Surrogate-model predictions

compound & theory & remark & interfacial work of separation [J/m²] \\
\hline
double perovskite Ca₃WO₆(10-1) with a cubic NaCl(110) overlayer & surrogate r2SCAN+rVV10 & - & 1.09 \\
fcc Cu(110) with an orthorhombic FeAl₆(111) overlayer & surrogate r2SCAN+rVV10 & - & 3.19 \\
cotunnite-type BaH₂(001) with an AlB2-type ThNi₂(0001) overlayer & surrogate r2SCAN+rVV10 & this method failed a lab check: work of separation & 1.77 \\
hexagonal Tc(10-11) with a tetragonal InBi(102) overlayer & surrogate r2SCAN+rVV10 & - & 2.54 \\
R-3m HgIn(11-20) on Fm-3m ZrN(100) & surrogate r2SCAN+rVV10 & - & 1.32 \\
Pb(111) on rutile-structured SiO₂(100) & surrogate r2SCAN+rVV10 & this method failed a lab check: a work of adhesion's change between two substrates & 0.37 \\
hexagonal BaAgSb(0001) with a hexagonal Mg(0001) overlayer & surrogate r2SCAN+rVV10 & this method failed a lab check: work of separation & 0.38 \\
F-43m ZnS(110) on C2/m BaBiO3(111) & surrogate r2SCAN+rVV10 & - & 0.78 \\
orthorhombic PtGe(011) with a tetragonal Sn(110) overlayer & surrogate r2SCAN+rVV10 & - & 1.54 \\
Au(111) on Si-ended CoSi(111) & surrogate r2SCAN+rVV10 & this method has passed no lab check, and failed one on pairs that react & 2.74 \\
orthorhombic ZrPtGe(001) with a hexagonal NiSb(10-10) overlayer & surrogate r2SCAN+rVV10 & - & 2.02 \\
cubic Cu₃Au(100) with a tetragonal Ta₂Se(001) overlayer & surrogate r2SCAN+rVV10 & - & 1.19 \\
L12 Ni₃Si(100) with a rhombohedral Ni₃C(10-14) overlayer & surrogate r2SCAN+rVV10 & - & 4.42 \\
cubic LaSn₃(100) with a tetragonal TiAl(101) overlayer & surrogate r2SCAN+rVV10 & - & 2.3 \\
tetragonal ZnP₂(001) with an orthorhombic ScAlN₂(110) [wurtzite (10-10)] overlayer & surrogate r2SCAN+rVV10 & - & 1.58 \\
P63/mmc Ta4AlC3(0001) on Fd-3m HfW2(110) & surrogate r2SCAN+rVV10 & - & 4.87 \\